Approximate values from a learned model for real and hypothetical materials:

ML-r2SCAN run on film of CaGe on diamond(111) finished: interface energy = 3.25 J/m²
ML-r2SCAN run on film of ZrOs on 6H-SiC(0001) finished: interface energy = 2.01 J/m²
ML-r2SCAN run on TiH2 on 6H-SiC(0001) finished: interface energy = 0.93 J/m²
ML-r2SCAN run on film of RuO₂ on CdZnTe₂(001) finished: interface energy = -0.27 J/m²
ML-r2SCAN run on film of Ni₃Si on InAlAs₂(001) finished: interface energy = 1.27 J/m²
ML-r2SCAN run on film of ScRh₃ on Si(100), with Ga segregated at the interface finished: interface energy = -1.27 J/m²
ML-r2SCAN run on TaSi2 on AlSb(001) finished: interface energy = 1.73 J/m²
ML-r2SCAN run on film of Pt₃Ga on InP(110) finished: interface energy = 0.20 J/m²
ML-r2SCAN run on ScPd2Ga on diamond(110) finished: interface energy = 3.94 J/m²
ML-r2SCAN run on film of La₄Rh₃ on Si(111) finished: interface energy = -0.46 J/m²
ML-r2SCAN run on film of ScSn₂ on AlN(0001) finished: interface energy = 1.30 J/m²
ML-r2SCAN run on film of W₂B on SiGe(110) finished: interface energy = 1.70 J/m²